Estimated by a model fitted to DFT

| Compound | Functional | Remark | Result |
|---|---|---|---|
| YIr$_2$ (100) [Fd$\bar{3}$m] on an YB$_{12}$ (100) [Fm$\bar{3}$m] substrate | estimated r2SCAN+rVV10 | - | work of separation per unit area 4.4 J m⁻² |
| ScNiSb (110) [F$\bar{4}$3m] on a Si$_3$Ge (112) [P$\bar{4}$m2] [diamond structure (110)] substrate | estimated r2SCAN+rVV10 | - | work of separation per unit area 2.14 J m⁻² |
| Pm-3m ScRh3(111) on F-43m InSb(100) | estimated r2SCAN+rVV10 | this method failed a lab check: work of separation | work of separation per unit area 2.29 J m⁻² |
| Ni (110) [Fm$\bar{3}$m] on a BiInO$_3$ (100) [Pna2$_1$] substrate | estimated r2SCAN+rVV10 | this method failed a lab check: work of separation | work of separation per unit area 1.87 J m⁻² |
| Cu$_3$Au (111) [Pm$\bar{3}$m] on a NbSe$_2$ (0001) [P6$_3$/mmc] substrate | estimated r2SCAN+rVV10 | - | work of separation per unit area 1.32 J m⁻² |
| Co$_2$Al$_9$ (001) [P2$_1$/c] on a Lu (0001) [P6$_3$/mmc] substrate | estimated r2SCAN+rVV10 | - | work of separation per unit area 3.21 J m⁻² |
| PdCoO$_2$ (01$\bar{1}$2) [R$\bar{3}$m] on an AlAs (110) [F$\bar{4}$3m] substrate | estimated r2SCAN+rVV10 | this method failed a lab check: work of separation | work of separation per unit area 1.27 J m⁻² |
| Ta$_2$GaC (0001) [P6$_3$/mmc] on a LaNi$_2$ (110) [Fd$\bar{3}$m] substrate | estimated r2SCAN+rVV10 | - | work of separation per unit area 4.1 J m⁻² |
| Fe (110) [Im$\bar{3}$m] on a KLaO$_2$ (10$\bar{1}$4) [R$\bar{3}$m] substrate | estimated r2SCAN+rVV10 | this method failed a lab check: work of separation | work of separation per unit area 0.64 J m⁻² |
| Bi(0001) on LaInO3(001) (orthorhombic perovskite structure) | estimated r2SCAN+rVV10 | this method failed a lab check: a work of adhesion's change between two substrates | interface separation energy 0.48 J m⁻² |
| SrS (100) [Fm$\bar{3}$m] on a SrSi$_6$N$_8$ (100) [Imm2] substrate | estimated r2SCAN+rVV10 | - | work of separation per unit area 0.7 J m⁻² |
| TaSi$_2$ (0001) [P6$_4$22] on a Co$_2$Si (101) [Pnma] substrate | estimated r2SCAN+rVV10 | - | work of separation per unit area 4.82 J m⁻² |
| BaAg$_2$ (011) [Imma] on a Pt$_2$Ge$_3$ (100) [Pnma] substrate | estimated r2SCAN+rVV10 | - | work of separation per unit area 1.72 J m⁻² |
| AgMg (110) on a CeO$_2$ (111) (fluorite type) substrate | estimated r2SCAN+rVV10 | this method failed a lab check: a work of adhesion's change between two substrates | interface separation energy 1.54 J m⁻² |
| Fd-3m ScNi2(111) on P63/mmc Tm(0001) | estimated r2SCAN+rVV10 | - | work of separation per unit area 3.7 J m⁻² |
| P4/mmm FeNi(001) on Fd-3m YNi2(111) | estimated r2SCAN+rVV10 | - | work of separation per unit area 3.11 J m⁻² |